rhombohedral CaSc3N4 (space group R-3m)
functional: ML-r2SCAN
bulk elastic modulus: 178 GPa

amorphous C67Ge33 at 2.836 g/cm³
functional: ML-r²SCAN+rVV10
remark: a learned potential made the glass
formation energy per atom: 0.54 eV per atom